# Neural-network predictions for materials that may not exist

[ML-r2SCAN meta-GGA] NbTi2Na3S6 [#8]: shear modulus G = 39.5 GPa
[ML-DFT (PBEsol)] PbPd2Gd2 [#127]: shear modulus G = 33.2 GPa
[ML-r2SCAN meta-GGA] AlScY2 [#99]: Drude plasma energy ħΩ_p = 2.35 eV
[ML-r2SCAN meta-GGA] glassy silicon magnesium scandium oxynitride (Si0.71Mg0.23Sc0.06O1.399N0.228) (remark: a learned potential made the glass): predicted bandgap with tail states = 3.62 eV
[ML-HSE06 hybrid DFT] glassy As0.4S0.38Sb0.22 (remark: a learned potential made the glass): predicted electronic band gap ignoring tail states = 1.93 eV
[an ML model of a learned potential] glassy S0.64Sb0.26As0.1: mass density = 3.65 g/cc
[ML-r²SCAN+rVV10] amorphous Al80Si20 oxynitride with 63% N (remark: a learned potential made the glass): elastic modulus = 211 GPa
[ML-r²SCAN+rVV10] thortveitite-structured Sc2Si2O7 (111)/Cr (110) interface (remark: this method failed a lab check): W_sep = 1.67 J m-2
[ML-r2SCAN meta-GGA] TeMnLa4 [#140]: Drude plasma energy ħΩ_p = 1.93 eV
[ML-r2SCAN meta-GGA] Ga6Pd3Co [#1]: formation enthalpy = -0.41 eV/atom
[ML-r2SCAN meta-GGA] amorphous Mo57C33Ta10 (remark: a learned potential made the glass; the modulus is about 15% above a fully relaxed glass's): elastic modulus = 224 GPa
[ML-r²SCAN+rVV10] PdSe2 monolayer contacted by ZrC (100): unrelaxed work of separation W_sep = 1.30 J m-2
[ML-r2SCAN meta-GGA] Pd2MgBa (011) [#62]: work function φ = 2.17 eV
[ML-r²SCAN+rVV10] glassy S0.44Se0.24Ge0.17As0.15 (remark: a learned potential made the glass): mass density = 3.28 g/cc
[ML-r2SCAN meta-GGA] TlH5P2O8 (001) [#15]: ionization energy = 7.34 eV
[ML-HSE06+SOC] In0.4375Ga0.5625As/In0.0625Al0.9375As heterojunction, (001) orientation, at the in-plane lattice constant of InP (remark: this method failed a lab check): valence band step from In0.0625Al0.9375As to In0.4375Ga0.5625As = 0.38 eV